Estimated by a model fitted to DFT

Crystal  Functional  Work of separation W_sep [J/m2]
P63/mmc Zr(10-10) on Fm-3m Pt(111)  ML-estimated r2SCAN+rVV10  5.73